NaCaSnON [P-4], carriers: holes by ML-HSE06 with spin-orbit coupling where it matters, averaged at 300 K, over all directions -> average effective mass of holes with the HSE06 hybrid functional 0.75 m0